Estimated by a model fitted to DFT

Crystal & Theory & Remark & Interfacial work of separation [J m-2] \\
\hline
BaS(100) on Th$_3$N$_4$(0001) & ML-estimated r2SCAN+rVV10 & - & 0.7 \\
C2/c Bi2Se3O10(100) on Fm-3m GeTe(111) & ML-estimated r2SCAN+rVV10 & - & 0.4 \\
Ta$_5$Si$_3$(211) on TaSb$_2$(001) & ML-estimated r2SCAN+rVV10 & - & 3.6 \\
Fddd TiGe2(111) on Fm-3m Cu(100) & ML-estimated r2SCAN+rVV10 & - & 2.7 \\
Im-3m Ra(110) on P63/mmc Hf(10-10) & ML-estimated r2SCAN+rVV10 & - & 1.5 \\
Ni(111) on Li$_2$CeP$_2$(0001) & ML-estimated r2SCAN+rVV10 & this method failed a lab check: work of separation & 2.1 \\
P63/mmc TiSe(10-10) on R-3m CdCl2(0001) & ML-estimated r2SCAN+rVV10 & this method failed a lab check: work of separation & 0.2 \\
AgLaOS(001) on Cu$_2$ZnSiTe$_4$(001) & ML-estimated r2SCAN+rVV10 & - & 1.2 \\
R-3m PtTe(0001) on I4/m Ba2CaWO6(101) & ML-estimated r2SCAN+rVV10 & this method failed a lab check: work of separation & 0.5 \\
Ibam SiS2(100) on R-3 ZnPdF6(01-12) & ML-estimated r2SCAN+rVV10 & - & 0.2 \\
Nb$_5$Ge$_3$(110) on Zr(10$\bar{1}$1) & ML-estimated r2SCAN+rVV10 & - & 3.7 \\
CuCl(110) on Lu$_2$O$_3$(110) & ML-estimated r2SCAN+rVV10 & - & 1.1 \\